{"formula": "amorphous germanium-antimony-tellurium-selenium (7 at.% Ge, 46 at.% Sb, 13 at.% Te and 34 at.% Se)", "xc": "ML-r2SCAN+rVV10", "remark": "a learned potential made the glass", "tensile modulus [GPa]": 22.6}
{"formula": "amorphous Y32Si26Hf21Ti21 oxide", "xc": "ML-r2SCAN with HSE06's shift", "remark": "a learned potential made the glass; this method failed a lab check", "predicted optical band gap Eg from the Tauc plot [eV]": 4.53}
{"formula": "Ga2Cu(100) slab", "sg": "Pa-3", "xc": "ML-PBEsol", "vacuum work function [eV]": 4.39}
{"formula": "Sn", "sg": "I41/amd", "case": "dilute Se impurity", "xc": "ML-r2SCAN", "ΔH_sol (elemental solute reference) [eV]": -0.20}
{"formula": "NiSr4O5", "sg": "I4/m", "xc": "ML-r2SCAN", "ε_inf": 4.10}
{"formula": "a-Na21.6Si15.9Zr6.6O55.8", "xc": "ML-r2SCAN+rVV10", "remark": "a learned potential made the glass", "gravimetric density [g/cm^3]": 2.92}
{"formula": "bilayer NbMoS4", "xc": "ML-r2SCAN+rVV10", "remark": "this method failed a lab check", "ideal work of separation [J m-2]": 0.379}
{"formula": "Ni3H18C5S5N2O3", "sg": "P21", "xc": "ML-r2SCAN+rVV10", "conduction-band effective mass [m_e]": 10.4}
{"formula": "TiSiO4", "sg": "F-43m", "case": "native Si interstitial, in the growth that favours it most", "xc": "ML-r2SCAN with HSE06 band edges", "remark": "further charges may be stable", "energy of defect formation with the Fermi level at the gap centre [eV]": 2.98}
{"formula": "Na5Ge6SbRh2O20(11-21) slab", "sg": "P321", "case": "from the bulk band edges", "xc": "ML-r2SCAN", "E_vac − E_VBM [eV]": 5.97}
{"formula": "MoSi on amorphous Al2O3 with 4.5 O/nm² between them", "xc": "ML-r2SCAN", "remark": "a learned potential made the glass", "unrelaxed W_sep [J m-2]": 2.12}
{"formula": "WMoTe2Se2", "sg": "P-6m2", "case": "neutral W vacancy, W-rich", "xc": "ML-r2SCAN", "E_form [eV]": 3.57}
{"formula": "Ga2AlLi2Ge2As", "sg": "P3m1", "xc": "ML-r2SCAN+rVV10", "ΔHf [eV atom⁻¹]": -0.36}
{"formula": "Zr5Ge3/InAlAs2(110)", "xc": "ML-r2SCAN with HSE06 band edges", "remark": "this method failed a lab check", "n-SBH [eV]": 0.42}
{"formula": "SmCs9Te6", "sg": "I4/m", "case": "Sm_Cs–Cs_Sm double antisite, charge: 0", "xc": "ML-r2SCAN+rVV10", "site-exchange energy for two neighboring atoms [eV]": 1.30}
{"formula": "amorphous K14P21Al65", "xc": "ML-r2SCAN with HSE06's shift", "remark": "a learned potential made the glass; this method failed a lab check", "predicted optical band gap Eg from the Tauc plot [eV]": 2.06}